Learned estimates of DFT results for possibly hypothetical materials (not first-principles results)

ML-DFT (r2SCAN) run on F6 In1 Y1(100) (space group Fm3̄m, No. 225), from the bulk band edges finished: ionisation energy = 10.84 eV
ML-DFT (r2SCAN) run on B6 Ca1 O12 Sr2(0001) (space group R3̄c, No. 167), from the bulk band edges finished: ionisation energy = 6.06 eV
ML-hybrid DFT (HSE06) run on Al2 Ge1 S4(101̄4) (space group R3̄m, No. 166), from the bulk band edges finished: ionisation energy = 5.76 eV
ML-hybrid DFT (HSE06) run on Ag1 In2 La1 Se5(100) (space group Amm2, No. 38), from the bulk band edges finished: ionisation energy = 5.61 eV
ML-hybrid DFT (HSE06) run on N1 O2 Th1 Y1(202̄1) (space group P3m1, No. 156), from the bulk band edges finished: ionisation energy = 4.90 eV
ML-r2SCAN+rVV10 run on Ba1 K2 Te2(111) (space group Pmmm, No. 47), from the bulk band edges finished: ionisation energy = 3.99 eV
ML-DFT (r2SCAN) run on Al1 S6 Tb3(110) (space group Cmc2₁, No. 36), from the bulk band edges (remark: 4f levels left out) finished: ionisation energy = 6.06 eV
ML-hybrid DFT (HSE06) run on As2 Ca2 S5(100) (space group P2₁/c, No. 14), from the bulk band edges finished: ionisation energy = 5.47 eV
ML-hybrid DFT (HSE06) run on Cd2 Ge1 P4(112) (space group Pnma, No. 62), from the bulk band edges finished: ionisation energy = 5.26 eV
ML-DFT (r2SCAN) run on Pt2 S3 Sr1(001) (space group P4₁2₁2, No. 92), from the bulk band edges finished: ionisation energy = 4.41 eV
ML-hybrid DFT (HSE06) run on Ag1 F6 Sc1 Zn1(0001) (space group P3̄1c, No. 163), from the bulk band edges finished: ionisation energy = 7.52 eV
ML-hybrid DFT (HSE06) run on Mn1 Ra1 S3(101̄1) (space group P6₃/mmc, No. 194), from the bulk band edges finished: ionisation energy = 5.02 eV